Surrogate-model predictions

ML-estimated r²SCAN+rVV10 run on Ba2ZrO4(001) with a SrHfO3(010) overlayer finished: separation work = 2.8 J m-2
ML-estimated r²SCAN+rVV10 run on Fm-3m Cs2PbCl6(110) on Ama2 Sr2GeSe4(100) finished: separation work = 0.55 J m-2
ML-estimated r²SCAN+rVV10 run on PdGa(100) with a NbGa3(101) overlayer finished: separation work = 2.64 J m-2
ML-estimated r²SCAN+rVV10 run on SrMg(110) with a LuMg(100) overlayer finished: separation work = 1.55 J m-2
ML-estimated r²SCAN+rVV10 run on YOF(0001) with a RbTmO2(0001) overlayer finished: separation work = 0.21 J m-2
ML-estimated r²SCAN+rVV10 run on SnSb2Te4(0001) with a TiAl3(112) overlayer (remark: this method failed a lab check: work of separation) finished: separation work = 1.02 J m-2
ML-estimated r²SCAN+rVV10 run on TiO2(101) (P42/mnm) with a MgAu(110) overlayer (remark: this method failed a lab check: work of separation) finished: separation work = 1.59 J m-2
ML-estimated r²SCAN+rVV10 run on Sr(111)–B-terminated aluminium diboride-structured ZrB2(0001) interface (remark: this method has passed no lab check, and failed one on pairs that react) finished: ideal work of separation (W_sep) = 3.25 J m-2
ML-estimated r²SCAN+rVV10 run on Ni3Se2(01-12) with a ScAl3(100) overlayer finished: separation work = 1.93 J m-2
ML-estimated r²SCAN+rVV10 run on Mo(110)–β-NaFeO2-structured MgSiN2(100) interface (remark: this method failed its lab check) finished: ideal work of separation (W_sep) = 2.54 J m-2
ML-estimated r²SCAN+rVV10 run on CdBr2(0001) with a Bi(01-15) overlayer (remark: this method failed a lab check: work of separation) finished: separation work = 0.18 J m-2
ML-estimated r²SCAN+rVV10 run on AgTcO4(001) with a HfSe3(001) overlayer finished: separation work = 0.32 J m-2
ML-estimated r²SCAN+rVV10 run on YZn(110) with a CoSi2(110) overlayer finished: separation work = 3.01 J m-2
ML-estimated r²SCAN+rVV10 run on SrS(100) with a HgPo(100) overlayer (remark: this method failed a lab check: work of separation) finished: separation work = 0.66 J m-2
ML-estimated r²SCAN+rVV10 run on Pm-3m BaMoO3(100) on Fm-3m Rh(111) finished: separation work = 2.62 J m-2
ML-estimated r²SCAN+rVV10 run on InSbS3(001) with a MoSi2(110) overlayer (remark: this method failed a lab check: work of separation) finished: separation work = 0.89 J m-2
ML-estimated r²SCAN+rVV10 run on Bi(0001) with a PdSb2(111) overlayer finished: separation work = 1.18 J m-2
ML-estimated r²SCAN+rVV10 run on IrO2(101) with a Zr3Si(100) overlayer finished: separation work = 5.6 J m-2
ML-estimated r²SCAN+rVV10 run on Pm-3m TmIn3(100) on I4/mmm In(101) finished: separation work = 1.51 J m-2
ML-estimated r²SCAN+rVV10 run on ThSe(100) with an YGa2(10-11) overlayer finished: separation work = 1.34 J m-2
ML-estimated r²SCAN+rVV10 run on Pt3Sn(111)–GeO2(101) (rutile type) interface (remark: this method failed a lab check: a work of adhesion's change between two substrates) finished: ideal work of separation (W_sep) = 1.37 J m-2
ML-estimated r²SCAN+rVV10 run on Fm-3m Rh(100) on P4/nmm AgLaOS(001) (remark: this method failed a lab check: work of separation) finished: separation work = 1.95 J m-2
ML-estimated r²SCAN+rVV10 run on Ba(110)–TiO2(001) (brookite type) interface (remark: this method failed a lab check: a work of adhesion's change between two substrates) finished: ideal work of separation (W_sep) = 1.71 J m-2
ML-estimated r²SCAN+rVV10 run on CuBS2(101) with an ilmenite-type CaSnO3(01-12) overlayer finished: separation work = 0.85 J m-2
ML-estimated r²SCAN+rVV10 run on Pbam Y4C5(110) on R-3m RbLuO2(10-14) (remark: this method failed a lab check: work of separation) finished: separation work = 0.84 J m-2
ML-estimated r²SCAN+rVV10 run on Ti2O3(11-20) with a TaB(111) overlayer finished: separation work = 2.62 J m-2
ML-estimated r²SCAN+rVV10 run on LaCuOS(102) with an InGaP2(100) [zincblende (110)] overlayer finished: separation work = 0.88 J m-2
ML-estimated r²SCAN+rVV10 run on RbHoSe2(11-20) with a MoP(10-10) overlayer (remark: this method failed a lab check: work of separation) finished: separation work = 0.78 J m-2
ML-estimated r²SCAN+rVV10 run on Sr2SnS4(100) with a FeB(110) overlayer (remark: this method failed a lab check: work of separation) finished: separation work = 0.69 J m-2
ML-estimated r²SCAN+rVV10 run on ZrMo2O8(001) with an Ag(110) overlayer (remark: this method failed a lab check: work of separation) finished: separation work = 0.72 J m-2
ML-estimated r²SCAN+rVV10 run on MoN(11-20) with a WC(11-20) overlayer finished: separation work = 5.91 J m-2
ML-estimated r²SCAN+rVV10 run on Ni2Si(001) with a Hf5Te4(110) overlayer finished: separation work = 2.15 J m-2